crystal & space group & theory & effective mass of electrons [m_0] \\
\hline
hexagonal B$_3$FeO$_6$ & No. 194 & ML-r²SCAN+U & 17.7 \\
C8H14CuNO5Se & P-1 & ML-r²SCAN+rVV10 & 15.8 \\
monoclinic GeLiOSe$_2$Tl & No. 12 & ML-r²SCAN+rVV10 & 0.60 \\
CsRbSb2S4 & P-43n & ML-r2SCAN & 1.22 \\
Al3ZnGa7Se24 & R3 & ML-r²SCAN+rVV10, without spin-orbit coupling, over all directions & 0.86 \\
orthorhombic GdHo$_2$O$_7$Sb & No. 63 & ML-r2SCAN & 0.52 \\
tetragonal O$_{18}$P$_4$Sn$_3$ZnZr$_2$ & No. 121 & ML-r2SCAN & 3.0 \\
tetragonal CuLiN$_4$P$_2$ & No. 82 & ML-r2SCAN & 0.66 \\